Learned estimates of DFT results for known or invented materials

[an ML model of a dielectric-dependent hybrid with spin–orbit coupling] Pb₀.₅Ca₀.₅SnO₃/Pb₀.₅Ba₀.₅TiO₃ grown on NaNbO₃(001) (remark: this method failed a lab check): VBO (Ca₀.₅Pb₀.₅SnO₃ − Ba₀.₅Pb₀.₅TiO₃) = -0.21 eV